Output of a DFT surrogate for known or invented materials.

When tetragonal Eu$_{10}$Au$_{3}$P$_{8}$O$_{10}$ (I4/m, #87) is calculated with ML-r²SCAN, the plasma energy is 0.95 eV. We ran ML-HSE06 on trigonal TiCu$_{3}$P$_{2}$ (P$\bar{3}$m1, #164) and found that its predicted energy gap is 0.00 eV. When GaTi4N3 (Pm-3m) is calculated with ML-r²SCAN, the G-modulus is 140 GPa. We ran ML-r2SCAN+U on triclinic Ca$_{3}$Mo$_{2}$O$_{9}$ (P$\bar{1}$, #2) and found that its compression modulus is 72 GPa.